# ML estimates (not calculations)

* PbSe (111) [Fm-3m]/LaGaO3 (110) [Pm-3m] junction: ML-r2SCAN+rVV10 (remark: this method failed a lab check) work of separation 0.45 J/m2
* Ba2ZnN2 (001) [I4/mmm]/SiO2 (10-10) [P3_221] junction, lattice match 2: ML-r2SCAN+rVV10 (remark: this method failed a lab check) work of separation 2.43 J/m2
* Fm-3m LiF(100) on Fm-3m PbS(111): ML-r2SCAN+rVV10 (remark: this method failed a lab check) work of separation 0.19 J/m2
* Cmcm VB(010) on P-3m1 SrMg2As2(10-11): ML-r2SCAN+rVV10 (remark: this method failed a lab check) work of separation 1.75 J/m2
* P-4m2 InGaAs2(100) [zincblende (110)] on Cmcm ZrGe2(010): ML-r2SCAN+rVV10 (remark: this method failed a lab check) work of separation 1.78 J/m2
* SrF2 (111) [Fm-3m]/Si (111) [Fd-3m] junction, lattice match 4: ML-r2SCAN+rVV10 (remark: this method failed a lab check) work of separation 0.82 J/m2
* Fm-3m CdO(100) on I-42d AgAlTe2(101): ML-r2SCAN+rVV10 (remark: this method failed a lab check) work of separation 0.87 J/m2
* Si (111) [Fd-3m]/La2O2Se (01-11) [P-3m1] junction: ML-r2SCAN+rVV10 (remark: this method failed a lab check) work of separation 1.43 J/m2
* WB (001) [I4_1/amd]/GeS (100) [Pnma] junction: ML-r2SCAN+rVV10 (remark: this method failed a lab check) work of separation 1.16 J/m2
* Ti2AlC (0001) [P6_3/mmc]/AlInAs2 (100) [P-4m2] [zincblende (110)] junction: ML-r2SCAN+rVV10 (remark: this method failed a lab check) work of separation 2.96 J/m2
* Pm-3m Ca3PN(110) on R-3 CaPdF6(01-12): ML-r2SCAN+rVV10 (remark: this method failed a lab check) work of separation 2.99 J/m2
* CaGa4O7 (20-1) [C2/c]/Nd2S3 (101) [Pnma] junction: ML-r2SCAN+rVV10 (remark: this method failed a lab check) work of separation 1.42 J/m2
* P4/mbm YB4(001) on Fm-3m NbN(100): ML-r2SCAN+rVV10 (remark: this method failed a lab check) work of separation 2.68 J/m2
* NdPt2 (110) [Fd-3m]/NaCl (100) [Fm-3m] junction, lattice match 2: ML-r2SCAN+rVV10 (remark: this method failed a lab check) work of separation 0.61 J/m2
* Fm-3m KF(100) on C2/m NbAs2(20-1): ML-r2SCAN+rVV10 (remark: this method failed a lab check) work of separation 0.27 J/m2
* ZrO2 (111) [Fm-3m]/RbBr (100) [Fm-3m] junction: ML-r2SCAN+rVV10 (remark: this method failed a lab check) work of separation 0.32 J/m2